Machine-learning estimates, not calculations

With estimated DFT (r2SCAN), we obtain for Mn migration by the interstitial mechanism in AlN (P63mc) (wurtzite, charge +3) a migration barrier of 2.02 eV.
Calculations on Ru migration by the interstitial mechanism in Al2O3 (C2/m) (θ-phase, charge +2) with ML-hybrid DFT (HSE06) yield a migration barrier of 1.28 eV.
With ML-predicted hybrid DFT (HSE06), we obtain for migration of the Co_C–Vac_C pair in 4H-SiC (charge state +2) a migration barrier of 4.85 eV.
With ML-DFT (r2SCAN), we obtain for interstitial Mo diffusion in GaSb (charge state +2) a migration barrier of 0.95 eV.
Calculations on H migration by the interstitial mechanism in GaN (P63mc) (wurtzite, charge -1) with ML-estimated hybrid DFT (HSE06) yield a migration barrier of 1.69 eV.
Calculations on interstitial Pt diffusion in monoclinic ZrO2 (charge state +1) with estimated hybrid DFT (HSE06) yield a migration barrier of 2.82 eV.
With ML-DFT (r2SCAN), we obtain for S migration by the interstitial mechanism in HfO2 (Pca21) (polar orthorhombic, charge 0) a migration barrier of 0.92 eV.
With ML-DFT (r2SCAN), we obtain for interstitial Fe diffusion in rutile GeO2 (charge state +2) a migration barrier of 0.93 eV.
Calculations on interstitial Co diffusion in ordered zincblende Si0.5Ge0.5 (charge state 0) with surrogate DFT (r2SCAN) yield a migration barrier of 0.41 eV.
With surrogate DFT (r2SCAN), we obtain for interstitial Ru diffusion in zincblende BN (charge state +1) a migration barrier of 1.73 eV.
With ML-estimated DFT (r2SCAN), we obtain for migration of the Ag_Ta–Vac_Ta pair in rocksalt TaC a migration barrier of 4.42 eV.
Calculations on migration of the Fe_Mg–Vac_Mg pair in MgO (charge state 0) with estimated DFT (r2SCAN) yield a migration barrier of 2.66 eV.
Calculations on migration of the In_Pt–Vac_Pt pair in Pt with surrogate DFT (r2SCAN) yield a migration barrier of 1.53 eV.
Calculations on interstitial Sn diffusion in rhombohedral YOF (charge state +4) with ML-predicted hybrid DFT (HSE06) yield a migration barrier of 2.64 eV.
With ML-estimated hybrid DFT (HSE06), we obtain for interstitial Zr diffusion in cuprite Cu2O (charge state +1) a migration barrier of 0.61 eV.
Calculations on Ni migration by the interstitial mechanism in C (Fd-3m) (diamond-cubic, charge +2) with estimated DFT (r2SCAN) yield a migration barrier of 2.35 eV.
With ML-hybrid DFT (HSE06), we obtain for interstitial C diffusion in CdTe (charge state -1) a migration barrier of 0.88 eV.
With surrogate hybrid DFT (HSE06), we obtain for interstitial B diffusion in orthorhombic YF3 (charge state -1) a migration barrier of 1.26 eV.
With ML-estimated DFT (r2SCAN), we obtain for interstitial Cl diffusion in bixbyite Y2O3 (charge state +1) a migration barrier of 1.68 eV.
With ML-estimated DFT (r2SCAN), we obtain for interstitial As diffusion in bixbyite Sc2O3 (charge state +3) a migration barrier of 2 eV.
With surrogate DFT (r2SCAN), we obtain for Sr migration by the vacancy mechanism in Ni (Fm-3m) (fcc, on Ni's site, paired with a vacancy of Ni) a migration barrier of 1.78 eV.
Calculations on interstitial Fe diffusion in ZnTe (charge state +3) with ML-predicted DFT (r2SCAN) yield a migration barrier of 0.75 eV.
With surrogate hybrid DFT (HSE06), we obtain for interstitial Ta diffusion in ordered ferroelectric Hf0.5Zr0.5O2 (charge state +2) a migration barrier of 2.33 eV.
Calculations on migration of the Cr_Si–Vac_Si pair in Si (charge state +1) with ML-DFT (r2SCAN) yield a migration barrier of 1.41 eV.
With estimated DFT (r2SCAN), we obtain for Ti migration by the interstitial mechanism in ZnO (P63mc) (wurtzite, charge +2) a migration barrier of 1.13 eV.
Calculations on migration of the Cr_Ge–Vac_Ge pair in Ge (charge state -1) with ML-estimated DFT (r2SCAN) yield a migration barrier of 0.97 eV.
Calculations on migration of the P_Ta–Vac_Ta pair in bcc Ta with ML-predicted DFT (r2SCAN) yield a migration barrier of 1.07 eV.
Calculations on migration of the C_O–Vac_O pair in β-Ga2O3 (charge state -2) with ML-predicted DFT (r2SCAN) yield a migration barrier of 3.58 eV.
Calculations on interstitial Ta diffusion in zircon-type ZrSiO4 (charge state +5) with surrogate hybrid DFT (HSE06) yield a migration barrier of 1.07 eV.
Calculations on migration of the Mg_Ag–Vac_Ag pair in Ag with ML-predicted DFT (r2SCAN) yield a migration barrier of 0.57 eV.
With estimated DFT (r2SCAN), we obtain for interstitial Ar diffusion in AlAs (charge state 0) a migration barrier of 1.13 eV.
With estimated DFT (r2SCAN), we obtain for migration of the F_Ti–Vac_Ti pair in hcp Ti a migration barrier of 1.26 eV.